Rough figures, taken from calculations and perturbed at random

4H-SiC, Cl substituting for C immediately neighbouring As on the Si sublattice
functional: approximate HSE06
binding energy (positive if they attract) (between neutral defects): 2.19 eV

wurtzite GaN (space group P63mc), As_N-As_N complex
functional: approximate HSE06
binding energy (positive if they attract) (between neutral defects): 0.08 eV

HfZrO4 (space group Pc), Mg_Hf-Sr_Hf complex, an ordered alloy
functional: approximate HSE06
remark: the host may rearrange around Mg_Hf(0)
binding energy, neutral complex from neutral partners: 1.53 eV

HfO2 (space group Pca21), aluminum substituting for hafnium paired with a titanium atom occupying a hafnium site
functional: approximate HSE06
pair binding energy at total charge 0: 0.41 eV

germanium, Al substituting for Ge paired with Bi substituting for Ge at nearest-neighbour distance
functional: approximate HSE06
neutral complex dissociation energy: 1.32 eV

wurtzite ZnO, Ga_Zn-H_i complex
functional: approximate HSE06
binding energy (Fermi level at the conduction band's bottom): -0.46 eV

crystalline InGaZnO4, with Ga and Zn ordered in rows, silicon atom occupying a gallium site paired with zinc on the gallium site
functional: approximate HSE06
binding energy (positive if they attract) (Si_Ga(+1) + Zn_Ga(0) → Si_Ga–Zn_Ga(+1)): 0.43 eV